Estimated by a model fitted to DFT

ceria (111) (Fm-3m) on Ga3PO7 (11-20) (R3m) by estimated r2SCAN+rVV10 → ideal work of separation (W_sep) 1.4 J/m^2
titanium dioxide (101) (I4_1/amd) on LiTa3O8 (110) (C2/c) by estimated r2SCAN+rVV10 → ideal work of separation (W_sep) 0.44 J/m^2
YNi2 (100) (Fd-3m) on lanthanum monotelluride (100) (Fm-3m) by estimated r2SCAN+rVV10 → ideal work of separation (W_sep) 1.68 J/m^2
aluminum (100) (Fm-3m) on CuRhO2 (01-12) (R-3m) by estimated r2SCAN+rVV10 (remark: this method failed a lab check: work of separation) → ideal work of separation (W_sep) 2.83 J/m^2
silver bromide (111) (Fm-3m) on hexaindium heptasulfide (101) (P2_1/m) by estimated r2SCAN+rVV10 → ideal work of separation (W_sep) 0.64 J/m^2
Pm-3n Mo3Ge(110) on P3221 SiO2(01-11) by estimated r2SCAN+rVV10 (remark: this method failed a lab check: work of separation) → ideal work of separation (W_sep) 2.59 J/m^2
Co2MnSi (110) (Fm-3m) on Sr2ZnN2 (001) (I4/mmm) by estimated r2SCAN+rVV10 (remark: this method failed a lab check: work of separation) → ideal work of separation (W_sep) 1.06 J/m^2
antimony (0001) (R-3m) on Hf2N2S (0001) (P-3m1) by estimated r2SCAN+rVV10 (remark: this method failed a lab check: work of separation) → ideal work of separation (W_sep) 0.39 J/m^2
dysprosium dihydride (110) (Fm-3m) on lead (111) (Fm-3m) by estimated r2SCAN+rVV10 → ideal work of separation (W_sep) 0.92 J/m^2
TaRu (101) (P4/mmm) on iron(II) fluoride (001) (P4_2/mnm) by estimated r2SCAN+rVV10 (remark: this method failed a lab check: work of separation) → ideal work of separation (W_sep) 2.65 J/m^2
thorium mononitride (100) (Fm-3m) on neodymium monoselenide (100) (Fm-3m) by estimated r2SCAN+rVV10 → ideal work of separation (W_sep) 1.19 J/m^2
Ti3AlN (110) (Pm-3m) on boron (11-20) (R-3m) by estimated r2SCAN+rVV10 (remark: this method failed a lab check: work of separation) → ideal work of separation (W_sep) 4.68 J/m^2
Pd(001) on Ti2N(111) (anti-rutile structure) by estimated r2SCAN+rVV10 (remark: this method has passed no lab check, and failed one on pairs that react) → separation work 4.03 J/m^2
hafnium (0001) (P6_3/mmc) on CaZnF4 (001) (I4_1/a) by estimated r2SCAN+rVV10 (remark: this method failed a lab check: work of separation) → ideal work of separation (W_sep) 2.6 J/m^2
potassium chloride (001) with a magnesium (0001) overlayer by estimated r2SCAN+rVV10 (remark: this method failed a lab check: a work of adhesion's change between two substrates) → separation work 0.2 J/m^2
P6322 BaAl2O4(0001) on P-3m1 Nd2O3(0001) by estimated r2SCAN+rVV10 → ideal work of separation (W_sep) 1.72 J/m^2
Mo3Ga (111) (Pm-3n) on sodium yttrium sulfide (0001) (R-3m) by estimated r2SCAN+rVV10 (remark: this method failed a lab check: work of separation) → ideal work of separation (W_sep) 1.21 J/m^2
ZrIr3 (111) (Pm-3m) on SrPd2 (111) (Fd-3m) by estimated r2SCAN+rVV10 → ideal work of separation (W_sep) 3.14 J/m^2
bismuth vanadate (010) (C2/c) on boron nitride (100) (F-43m) by estimated r2SCAN+rVV10 → ideal work of separation (W_sep) 2.68 J/m^2
Fm-3m PrH2(111) on P63/mmc AlTi4N3(0001) by estimated r2SCAN+rVV10 → ideal work of separation (W_sep) 2.42 J/m^2
YGe (010) (Cmcm) on cesium bromide (110) (Pm-3m) by estimated r2SCAN+rVV10 (remark: this method failed a lab check: work of separation) → ideal work of separation (W_sep) 0.48 J/m^2
dimolybdenum nitride (001) (I4_1/amd) on LiTl (100) (Pm-3m) by estimated r2SCAN+rVV10 → ideal work of separation (W_sep) 1.85 J/m^2
P63/mmc Tc(0001) on P6222 NbGe2(0001) by estimated r2SCAN+rVV10 → ideal work of separation (W_sep) 4.24 J/m^2
niobium diarsenide (20-1) (C2/m) on palladium (100) (Fm-3m) by estimated r2SCAN+rVV10 → ideal work of separation (W_sep) 3.39 J/m^2